A fitted model's guesses for known or invented materials

Within ML-r2SCAN+rVV10, amorphous silicon aluminum yttrium zirconium oxynitride (Al/(Si+Al+Y+Zr) = 0.14, Y/(Si+Al+Y+Zr) = 0.07, Zr/(Si+Al+Y+Zr) = 0.06, N/(N+O) = 0.15) (remark: a learned potential made the glass) is found to have a Young's modulus of 98 GPa.
Within ML-r2SCAN+rVV10, a-Zn₀.₅₉In₀.₃₁Si₀.₁O₁.₂₅ (remark: a learned potential made the glass) is found to have a Young's modulus of 95 GPa.